{"compound": "Y2MgGa2", "space_group": "P4/mbm", "method": "ML-DFT-r2SCAN", "remark": "without LO-TO splitting", "highest optical phonon frequency at Γ [cm^-1]": 239}
{"compound": "Sn15Al3NaK2", "space_group": "P1", "method": "ML-r2SCAN+rVV10", "remark": "without LO-TO splitting", "highest optical phonon frequency at Γ [cm^-1]": 277}
{"compound": "Pd4Ag4Ta3Hf3", "space_group": "P-6m2", "method": "ML-DFT-r2SCAN", "remark": "without LO-TO splitting", "highest optical phonon frequency at Γ [cm^-1]": 213}
{"compound": "MoBa2O4", "space_group": "Fddd", "method": "ML-DFT-r2SCAN", "remark": "without LO-TO splitting", "highest optical phonon frequency at Γ [cm^-1]": 721}
{"compound": "Ga2Te3", "space_group": "Cc", "method": "ML-r2SCAN+rVV10", "remark": "without LO-TO splitting", "highest optical phonon frequency at Γ [cm^-1]": 235}
{"compound": "SrCa2ReMo2S9", "space_group": "Pnma", "method": "ML-DFT-r2SCAN", "remark": "without LO-TO splitting", "highest optical phonon frequency at Γ [cm^-1]": 453}
{"compound": "SnIn8Sb2Se10S8", "space_group": "P2_1/c", "method": "ML-r2SCAN+rVV10", "remark": "without LO-TO splitting", "highest optical phonon frequency at Γ [cm^-1]": 324}
{"compound": "CaSr2CuF8", "space_group": "P-1", "method": "ML-DFT-r2SCAN", "remark": "without LO-TO splitting", "highest optical phonon frequency at Γ [cm^-1]": 487}